Mg2Zr12ZnAu [P-4m2] was studied in ML-r²SCAN, where its absorptive part of the interband relative permittivity at 1.25 eV equals 41.7.

Within ML-r²SCAN, Pt7Ga7Zn8Y2 [Pm] is found to have an absorptive part of the interband relative permittivity at 1.25 eV of 31.0.

Fe2CrMg9Hf5 [P6mm] was studied in ML-r²SCAN, where its absorptive part of the interband relative permittivity at 1.25 eV equals 36.6.

Zn4Ir2Pt [I4/mmm] was studied in ML-r²SCAN, where its absorptive part of the interband relative permittivity at 1.25 eV equals 30.0.

Within ML-r²SCAN, InPtPdMg [F-43m] is found to have an absorptive part of the interband relative permittivity at 1.25 eV of 3.72.

Ag4Pt [C2/m] was studied in ML-r²SCAN, where its absorptive part of the interband relative permittivity at 1.25 eV equals 12.2.

Within ML-r²SCAN, ZnPtCoLa [R3m] is found to have an absorptive part of the interband relative permittivity at 1.25 eV of 27.6.

Within ML-r²SCAN, Ga8Ni6Si [R-3] is found to have an absorptive part of the interband relative permittivity at 1.25 eV of 16.5.

PtRh23Nb8 [P4/mmm] was studied in ML-r²SCAN, where its absorptive part of the interband relative permittivity at 1.25 eV equals 45.7.

Mg5CuHf4 [P4/mmm] was studied in ML-r²SCAN, where its absorptive part of the interband relative permittivity at 1.25 eV equals 38.3.

Zr2Ag2GeMnAs2 [P-3] was studied in ML-r²SCAN, where its absorptive part of the interband relative permittivity at 1.25 eV equals 25.6.

Mg7Sc4In26 [I4/mmm] was studied in ML-r²SCAN, where its absorptive part of the interband relative permittivity at 1.25 eV equals 53.7.

Ti18Tm3S8 [P4mm] was studied in ML-r²SCAN, where its absorptive part of the interband relative permittivity at 1.25 eV equals 30.5.

Within ML-r²SCAN, ScTi3Sn2N2 [P3m1] is found to have an absorptive part of the interband relative permittivity at 1.25 eV of 23.5.

Ga12PdTb4 [Im-3m] was studied in ML-r²SCAN, where its absorptive part of the interband relative permittivity at 1.25 eV equals 45.5.

Within ML-r²SCAN, PdRuZr2 [P6_3/mmc] is found to have an absorptive part of the interband relative permittivity at 1.25 eV of 27.1.

Cu2IrMnTi2N2 [P-4m2] was studied in ML-r²SCAN, where its absorptive part of the interband relative permittivity at 1.25 eV equals 26.5.

Within ML-r²SCAN, Zr4BeB7 [P-6m2] is found to have an absorptive part of the interband relative permittivity at 1.25 eV of 16.2.

Ti3B8Ir [R3m] was studied in ML-r²SCAN, where its absorptive part of the interband relative permittivity at 1.25 eV equals 32.6.

VNiZr2P2 [P-6m2] was studied in ML-r²SCAN, where its absorptive part of the interband relative permittivity at 1.25 eV equals 29.9.

Within ML-r²SCAN, AgMoHf2 [Cmcm] is found to have an absorptive part of the interband relative permittivity at 1.25 eV of 26.3.

Mg4Sn2Sr3 [C2/m] was studied in ML-r²SCAN, where its absorptive part of the interband relative permittivity at 1.25 eV equals 20.2.

Within ML-r2SCAN+rVV10, ZnBi5Se4 [I4/mmm] is found to have an absorptive part of the interband relative permittivity at 1.25 eV of 23.8.

La2NiAu3Sb4 [P-4m2] was studied in ML-r²SCAN, where its absorptive part of the interband relative permittivity at 1.25 eV equals 26.4.

Ag3Tl2Ba10Se3S2 [Amm2] was studied in ML-r2SCAN+rVV10, where its absorptive part of the interband relative permittivity at 1.25 eV equals 9.2.

Co2OsAl3 [P-3m1] was studied in ML-r²SCAN, where its absorptive part of the interband relative permittivity at 1.25 eV equals 21.7.

Si4InBiC2 [Fddd] was studied in ML-r²SCAN, where its absorptive part of the interband relative permittivity at 1.25 eV equals 9.3.

NiSr2Ge3 [R-3m] was studied in ML-r²SCAN, where its absorptive part of the interband relative permittivity at 1.25 eV equals 15.6.

Cu2Y [Imma] was studied in ML-r²SCAN, where its absorptive part of the interband relative permittivity at 1.25 eV equals 34.6.

V5AlMgSi3 [Pmmm] was studied in ML-r²SCAN, where its absorptive part of the interband relative permittivity at 1.25 eV equals 29.3.

Ti5CuMo2 [P-4m2] was studied in ML-r²SCAN, where its absorptive part of the interband relative permittivity at 1.25 eV equals 43.2.

Cr3Ta2B4 [C2/m] was studied in ML-r²SCAN, where its absorptive part of the interband relative permittivity at 1.25 eV equals 35.8.